formula; method; remark; VBM of the first layer relative to the second layer [eV]
In0.25Al0.375Ga0.375Sb–In0.375Al0.625As0.5Sb0.5 heterointerface on a (001) GaSb substrate; ML-HSE06 + SOC; this method failed a lab check; 0.46
In0.5Al0.5As–In0.6875Ga0.3125As0.8125Sb0.1875 heterointerface on a (001) GaSb substrate; ML-HSE06 + SOC; this method failed a lab check; -0.31
AlAs0.5Sb0.5–In0.125Al0.875As heterointerface on a (001) ZnTe substrate; ML-HSE06 + SOC; this method failed a lab check; 0.24
Sn–Si0.6875Ge0.3125 heterointerface on a (001) Si0.25Ge0.75 substrate; ML-HSE06 + SOC; this method failed a lab check; 0.63
In0.8125Ga0.1875P/In0.125Ga0.875As0.125Sb0.875 on GaAs(001); ML-HSE06 + SOC; this method failed a lab check; -1.40
GaAs0.3125Sb0.6875/GaAs0.75Sb0.25 on InP(001); ML-HSE06 + SOC; this method failed a lab check; 0.26
Si0.125Ge0.875–Si0.9375Sn0.0625 heterointerface on a (001) Si0.25Ge0.75 substrate; ML-HSE06 + SOC; this method failed a lab check; 0.45
Hg0.375Cd0.625S/Al0.125Ga0.875As0.875Sb0.125 on In0.5625Ga0.4375P(001); ML-HSE06 + SOC; this method failed a lab check; -1.06
Al0.0625Ga0.9375As0.625P0.375–Al0.1875Ga0.8125As heterointerface on a (001) GaP substrate; ML-HSE06 + SOC; this method failed a lab check; -0.15
ZnSe0.5Te0.5/In0.0625Al0.4375Ga0.5As on InP(001); ML-HSE06 + SOC; this method failed a lab check; -0.29
Zn0.6875Cd0.3125Se/ZnS0.0625Se0.4375Te0.5 on Zn0.875Cd0.125Se(001); ML-HSE06 + SOC; this method failed a lab check; -0.61
Al0.1875Ga0.8125Sb/Zn0.4375Cd0.5625S0.5625Se0.0625Te0.375 on GaSb(001); ML-HSE06 + SOC; this method failed a lab check; 1.01
In0.625Ga0.375As–InP heterointerface on a (001) GaAs substrate; ML-HSE06 + SOC; this method failed a lab check; 0.52
GaSb/In0.75Al0.25As0.125Sb0.875 on In0.5Al0.5Sb(001); ML-HSE06 + SOC; this method failed a lab check; 0.27
AlAs–Al0.125Ga0.875As0.25Sb0.75 heterointerface on a (001) GaSb substrate; ML-HSE06 + SOC; this method failed a lab check; -0.72
In0.375Ga0.625As0.4375Sb0.5625–In0.625Ga0.375As0.8125Sb0.1875 heterointerface on a (110) GaSb substrate; ML-HSE06 + SOC; this method failed a lab check; 0.19
CdS0.0625Se0.9375–AlSb heterointerface on a (001) InP substrate; ML-HSE06 + SOC; this method failed a lab check; -1.33
Al0.6875Ga0.3125P/Al0.9375Ga0.0625P on GaP(001); ML-HSE06 + SOC; this method failed a lab check; 0.16
GaAs0.3125Sb0.6875–AlSb heterointerface on a (001) GaAs substrate; ML-HSE06 + SOC; this method failed a lab check; 0.18
Hg0.3125Zn0.6875Se0.375Te0.625–Hg0.3125Cd0.4375Mg0.25Te heterointerface on a (110) MgSe0.1875Te0.8125 substrate; ML-HSE06 + SOC; this method failed a lab check; -0.01
Al0.3125Ga0.6875N–Mg0.0625Zn0.9375O heterointerface on a (10−10) GaN substrate; ML-HSE06 + SOC; this method failed a lab check; -0.21
Si0.78125Ge0.09375Sn0.125–Si0.75Ge0.25 heterointerface on a (001) Si0.75Ge0.25 substrate; ML-HSE06 + SOC; this method failed a lab check; 0.31
In0.375Ga0.625As–In0.5625Ga0.4375P heterointerface on a (001) In0.28Al0.72As substrate; ML-HSE06 + SOC; this method failed a lab check; 0.41
Ge0.9375Sn0.0625–Si0.125Ge0.875 heterointerface on a (001) Si0.75Ge0.25 substrate; ML-HSE06 + SOC; this method failed a lab check; 0.27
Si0.1875Ge0.8125–Si0.0625Ge0.84375Sn0.09375 heterointerface on a (001) Ge substrate; ML-HSE06 + SOC; this method failed a lab check; -0.27
MgS0.75Te0.25–In0.4375Al0.5625As0.8125P0.1875 heterointerface on a (110) Ge substrate; ML-HSE06 + SOC; this method failed a lab check; -1.06
Cd0.1875Mg0.8125Se–InP heterointerface on a (001) InP substrate; ML-HSE06 + SOC; this method failed a lab check; -1.07
GaAs0.5Sb0.5–Al0.3125Ga0.6875As0.75Sb0.25 heterointerface on a (110) AlAs0.875Sb0.125 substrate; ML-HSE06 + SOC; this method failed a lab check; 0.42
In0.5Al0.5As0.5625P0.4375–Zn0.4375Mg0.5625Se heterointerface on a (110) InP substrate; ML-HSE06 + SOC; this method failed a lab check; 1.09
Ge–In0.8125Al0.1875P heterointerface on a (001) InP substrate; ML-HSE06 + SOC; this method failed a lab check; 1.11
Al0.125Ga0.875Sb–In0.6875Al0.3125As0.75Sb0.25 heterointerface on a (001) InP substrate; ML-HSE06 + SOC; this method failed a lab check; 0.56
In0.3125Ga0.6875N–Mg0.25Cd0.0625Zn0.6875O heterointerface on a (0001) ZnO substrate; ML-HSE06 + SOC; this method failed a lab check; 0.43